Learned estimates of DFT results for real and hypothetical materials

ML-r²SCAN predicts that CrNi14Al [P4/mmm] has a Drude plasma frequency of 3.8 eV.
ML-r²SCAN predicts that Ca4YTa3Mg8 [R-3m] has a Drude plasma frequency of 2.9 eV.
ML-r²SCAN predicts that orthorhombic BaSc8InO5 [Pnn2, no. 34] has a Drude plasma frequency of 1.8 eV.
ML-r²SCAN gives orthorhombic Bi3As22Os6Se8 [Imm2, no. 44] a Drude plasma frequency of 1.3 eV.
ML-r²SCAN predicts that V4MnIn [C2/m] has a Drude plasma frequency of 2.2 eV.
ML-r²SCAN predicts that orthorhombic Co2PtCu2 [Cmmm, no. 65] has a Drude plasma frequency of 5.9 eV.
ML-r²SCAN gives orthorhombic Ba2AgSi3 [Fmmm, no. 69] a Drude plasma frequency of 1.2 eV.
ML-r²SCAN predicts that orthorhombic Zr5TaRu6 [Immm, no. 71] has a Drude plasma frequency of 4.3 eV.
ML-r²SCAN predicts that rhombohedral Mn3WSe6 [R3, no. 146] has a Drude plasma frequency of 1.1 eV.
ML-r²SCAN predicts that monoclinic MgPtAg [C2/m, no. 12] has a Drude plasma frequency of 6.4 eV.
ML-r²SCAN gives trigonal Zr2Fe3PdAl2 [P3m1, no. 156] a Drude plasma frequency of 2.2 eV.
ML-r²SCAN gives Ti2Mn4TeP7 [P-31m] a Drude plasma frequency of 2.5 eV.
ML-r2SCAN, from the Fermi surface predicts that orthorhombic Ca2Mg2InGe [Imm2, no. 44] has an average plasma frequency of 3.4 eV.
ML-r²SCAN predicts that orthorhombic CaNiAl [Pbcm, no. 57] has a Drude plasma frequency of 3.5 eV.
ML-r²SCAN predicts that triclinic Mn4In3Cu2AgS2 [P1, no. 1] has a Drude plasma frequency of 2.4 eV.
ML-r²SCAN predicts that tetragonal BaAu9Sc4 [I4/mcm, no. 140] has a Drude plasma frequency calculated with r2SCAN of 2.8 eV.
ML-r2SCAN+rVV10 gives V3Se5 [P63/mmc] a Drude plasma frequency of 0.7 eV.
ML-r²SCAN predicts that monoclinic LaZr3Zn2 [P2, no. 3] has a Drude plasma frequency of 2.2 eV.
ML-r2SCAN, from the Fermi surface predicts that tetragonal Ra3Nb2O7 [I4/mmm, no. 139] has an average plasma frequency of 3.2 eV.
ML-r²SCAN gives orthorhombic Rh2InSb [Pmn2_1, no. 31] a Drude plasma frequency of 4.0 eV.
ML-r²SCAN predicts that orthorhombic ScNi5Zn7 [Imm2, no. 44] has a Drude plasma frequency of 4.0 eV.
ML-r2SCAN+U gives SnMg6MnO8 [P4/mmm] a Drude plasma frequency of 2.3 eV.
ML-r²SCAN predicts that monoclinic Ca2AuGa [P2_1/m, no. 11] has a Drude plasma frequency of 3.5 eV.
ML-r²SCAN predicts that BaMg4Ga6Cu6 [Amm2] has a Drude plasma frequency of 4.1 eV.